Co3AlSi5 (cobalt aluminum silicide) in R-3m by ML-DFT (r2SCAN) -> root mean square (RMS) electron velocity on the Fermi surface 6.4 ×10⁵ m/s